Surrogate-model predictions

Se at the Si position adjacent to Mg at the Si position in 4H-SiC was studied in ML-predicted HSE06, where its binding energy (positive if they attract) (Fermi level at the conduction band's bottom) equals 0.45 eV.